Ge3O5 [Pbam, #55] by ML-r2SCAN shifted to the HSE06 gap => zero-frequency electronic birefringence Δn(0) 0.083
CuFe3Ga6Mg4Zn6 [R3m, #160] by ML-r²SCAN => wavelength at the reflectance minimum 560 nm